MgP2O6 (C2/c), Li on Mg's site, in the growth that favours it most / ML-r2SCAN with HSE06 band edges (remark: further charges may be stable) / formation energy with Fermi level in mid gap -0.53 eV
TiO<sub>2</sub>(2 1 0) surface (Fd-3m), from the bulk band edges / ML-HSE06 / ionization potential 8.53 eV
Ta<sub>6</sub>Ni<sub>8</sub>V<sub>15</sub> (Fm-3m) / ML-r2SCAN, quasi-harmonic to first order / mean linear thermal expansion at 300 K by r2SCAN 7.3 10⁻⁶/K
Cu(001)/Bi<sub>2</sub>O<sub>3</sub>(010) / ML-r2SCAN+rVV10 (remark: this method failed a lab check) / work of separation 0.81 J/m²
YGd2O4Br (P4/mmm) / ML-r2SCAN / electronic permittivity 4.08
TaPt2Rh3Au3 (C2/m) / ML-HSE06 / predicted band gap 0.00 eV
Cs<sub>3</sub>SrCa<sub>2</sub>F<sub>9</sub> (P-3m1) / ML-r2SCAN / electron effective mass 0.49 m_e
TaRu on BAs(110) / ML-r2SCAN with HSE06 band edges (remark: this method failed a lab check) / electron barrier 1.45 eV
monolayer GaTe on Pd(111) / ML-r2SCAN+rVV10 with HSE06 band edges (remark: this method failed a lab check) / electron barrier 0.97 eV
amorphous Co<sub>75</sub>B<sub>16</sub>W<sub>6</sub>C<sub>3</sub> / ML-r2SCAN (remark: a learned potential made the glass; the modulus is about 15% above a fully relaxed glass's) / Young's modulus 182 GPa
Sm3DyCd2Te8 (Fd-3m) / ML-r2SCAN+rVV10 / formation energy -1.33 eV/atom
amorphous Se<sub>52</sub>Bi<sub>45</sub>P<sub>3</sub> / ML-r2SCAN with HSE06's shift (remark: a learned potential made the glass; this method failed a lab check) / predicted Tauc gap 1.22 eV
Ga<sub>2</sub>S<sub>3</sub> (Cc), Zn<sub>Ga</sub> / ML-HSE06 (remark: further charges may be stable) / transition level above valence band (0/-1) 0.60 eV
ScMoO<sub>4</sub>(0 1 0) surface (C2/c), from the bulk band edges / ML-r2SCAN+U / ionization potential 6.04 eV
La<sub>2</sub>NbO<sub>5</sub> (P4<sub>2</sub>/m), for T = 300 K / ML-r2SCAN / isotopically pure lattice thermal conductivity 4.8 W/(m K)
a-SiO<sub>2</sub>/(Ge,Rb)O<sub>x</sub>/a-HfO<sub>2</sub> (interlayer with Ge:Rb = 50:50 and 3.6×10¹⁴ cations cm⁻²) / ML-r2SCAN (remark: a learned potential made the glass; this method failed a lab check; the HfO2 is largely crystalline) / threshold shift -1.088 V